These notes report only estimates from a machine-learned model of what the named methods would give, not calculations or measurements. Some random noise has been added.

For a layer of Nb(110) on a substrate of rutile-type SnO2(100) with N at a coverage of 0.58 ML sandwiched between them (remark: not checked against measurements), estimated r2SCAN gives the work of separation (relaxed separated slabs minus the joined interface, per unit area, with the impurity on its preferred side) as 1.70 J/m2.
In estimated r2SCAN+rVV10, the work of separation (relaxed, with the impurity staying on whichever surface gives the lower energy) associated with Ag(001)/tungsten carbide-type TaN(10-10) with 6.5e14 Ti atoms per square centimetre between film and substrate (remark: this method has passed no lab check, and failed one on pairs that react) is 2.62 J/m².
Entry for the Pd(001)/B-ended Mo2B(001) (CuAl2 structure) stack with F impurities at 3.3e14 cm⁻² between the layers (remark: this method has passed no lab check, and failed one on pairs that react): estimated r2SCAN+rVV10 relaxed interfacial work of separation = about 2.7 J/m².
The work of separation after relaxation that estimated r2SCAN+rVV10 assigns to Sb(0001) on SrF2(111) (fluorite structure) with S at 12.4 atoms per nm² where the two meet (remark: this method failed a lab check: a work of adhesion's change between two substrates) is 0.3 J/m².
The relaxed separation work (lower of the values for leaving the impurity on the film or on the substrate) that estimated r2SCAN+rVV10 assigns to a layer of In(101) on a substrate of rock salt-type HfN(001) with 8.0 F atoms per square nanometre sandwiched between them (remark: this method has passed no lab check, and failed one on pairs that react) is 0.93 J/m2.
Estimated r2SCAN+rVV10 puts the relaxed separation work (lower of the values for leaving the impurity on the film or on the substrate) for the Ir(111)/delafossite-type PtCoO2(01-12) junction incorporating a sheet density of 1.2e15 N atoms per cm² (remark: this method has passed no lab check, and failed one on pairs that react) at about 1.0 J/m2.
Here the relaxed separation energy per unit area for antifluorite-type Li2O(110) coated with Pt(001), with 7.9 atoms of H per square nanometre at the boundary (remark: not checked against measurements) is given by estimated r2SCAN as 0.93 J/m2.
Based on estimated r2SCAN+rVV10, the work of separation after relaxation for Ni(111) deposited over 1/2 ML of Cr on tetragonal zirconia-type ZrO2(001) (remark: this method failed a lab check: a work of adhesion's change between two substrates) is estimated at 2.3 J/m².
Modelling an interface holding 9.1 N atoms per square nanometre between Cu(111) and TiO2(110) (rutile structure) (remark: this method failed a lab check: a work of adhesion's change between two substrates) with estimated r2SCAN+rVV10, one finds that the relaxed interfacial work of separation is 0.38 J/m2.
The work of separation (relaxed, with the impurity staying on whichever surface gives the lower energy) obtained with estimated r2SCAN for the Au(111)/RuO2(101) (rutile structure) stack with Cl at 8.2 atoms per nm² between the layers (remark: not checked against measurements) is 0.4 J/m2.
